Estimates, from a fitted model

# ML-estimated Debye θ [K]
Sr3Ta2CdO9 is 365
AlVPt2 is 271
CdNiO2 is 395
Li0.3Ta0.85Nb0.15S2 is 271
Zr4Ru2O is 262
CaLaNiO4 is 431
RbCdSb0.94Au0.06 is 156
LiTe is 195
Nb0.97Zr0.03N0.961 [Fm-3m, cubic] is 436
K3FeF6 is 327
YNi6Sn6 is 328
Sr3CoAlS6 is 297
CuRh2Se3.8Te0.2 is 194
NaCu3Nb4O12 is 477
LuGe2Ru is 266
Br2Ge2Tb [I4/mmm] is 194
K5Ba2S6 is 221
La0.75Nd2.25Zn2C2N2.9 is 359
Fe0.61Cr0.39Sb2 is 280
Fe3Ge2Y [P6/mmm, hexagonal] is 397
Nb3SbS6 is 331
Fe0.97Co0.03Sb2S4 is 240
Sc2.55Fe0.45 is 352
TbRu4Tl12 [Im-3, cubic] is 165
Al3FeCoPd is 483
Dy0.9Sc0.1 is 180
TlMnCl3 is 194
Y2MnP is 327
LuZrNb is 208
AlAs0.55Sb0.45 is 338
LiInSe2O6 is 313
KRb4Mn2BrCl12 is 165